Estimates, from a fitted model

compound | ML-estimated longitudinal velocity [km s⁻¹]
EuFe2As1.86Sb0.14 is 3.85
Al2.1Ga0.9Si0.0003N3 is 9.5
F4Re is 3.17
K2O2Zn is 4.62
Mg3P0.98Sb1.02 (space group P-3m1, No. 164) is 5.00
ErTi2C is 5.5
Cs2CuAs4O12 is 3.94
Tc0.25Mn0.75KO4 is 3.29